Estimated by a model fitted to DFT

Formula, Theory, Remark, W_sep [J m-2]
half-Heusler YPtSb (110) on top of monoclinic LuTaO4 (010), ML-predicted r2SCAN+rVV10, -, 0.7
tetragonal Sn (101) on top of monoclinic In2Ge2O7 (010), ML-predicted r2SCAN+rVV10, this method failed a lab check: work of separation, 1.3